These calculated values have been blurred a little, so none is exact

crystal, symmetry, system, method, remark, result
zinc-blende InP, -, S–S defect pair (S_{P}–S_{P}), approximate HSE, -, "complex binding energy (n-type limit, E_F = E_c, positive = bound) -0.41 eV"
HfO2, Pca21, O–F defect pair (O_{i}–F_{O}), approximate HSE, F_O–O_i(-1) has rearranged away from the named sites; the host may rearrange around F_O–O_i(-3), (−/3−) CTL above the VBM 5.71 eV
4H-SiC, -, H–B defect pair (H_{i}–B_{C}), approximate HSE, -, "complex binding energy ((B_{C}-H_{i})[2−] from B_{C}[−] + H_{i}[−], positive = bound) -0.22 eV"
hexagonal GaN, -, vacancy–Sn defect pair (Va_{Ga}–Sn_{Ga}), approximate HSE, -, (0/−) CTL below the CBM 1.52 eV
monoclinic Ga2O3, -, Ti–Hf defect pair (Ti_{Ga}–Hf_{Ga}), approximate HSE, -, "complex binding energy (n-type limit, E_F = E_c, positive = bound) 0.24 eV"
ordered Hf0.5Zr0.5O2, Pc, "H–Sc defect pair (H_{i}–Sc_{Hf}), ordered alloy structure", approximate HSE, the host may rearrange around Sc_Hf(+1), "complex binding energy (Fermi level at the host's own trapped hole's level, positive = bound) 0.2 eV"
monoclinic ZrO2, -, Si–Al defect pair (Si_{Zr}–Al_{Zr}), approximate HSE, the host may rearrange around Al_Zr–Si_Zr(+2); the host may rearrange around Al_Zr(+1), "complex binding energy ((Al_{Zr}-Si_{Zr})[2+] from Al_{Zr}[+] + Si_{Zr}[+], positive = bound) 0.44 eV"
α-quartz SiO2, P3221, vacancy–N defect pair (Va_{O}–N_{O}), approximate HSE, N_O–v_O(+2) has rearranged away from the named sites; N_O–v_O(+1) has rearranged away from the named sites, (2+/+) CTL below the CBM 7.53 eV
alpha-SnO, P4/nmm, vacancy–F defect pair (Va_{O}–F_{O}), approximate HSE, -, (3+/+) CTL above the VBM -0.18 eV
hexagonal La2O3, P-3m1, H–Sr defect pair (H_{i}–Sr_{La}), approximate HSE, -, "complex binding energy (n-type limit, E_F = E_c, positive = bound) 0.39 eV"
2H-MoS2, -, vacancy–Ti defect pair (Va_{Mo}–Ti_{Mo}), approximate HSE, -, acceptor ionization energy (0/−) 0.3 eV
diamond cubic Si, -, P–C defect pair (P_{Si}–C_{Si}), approximate HSE, -, "complex binding energy ((C_{Si}-P_{Si})[0] from C_{Si}[0] + P_{Si}[+] + e⁻, positive = bound) -0.6 eV"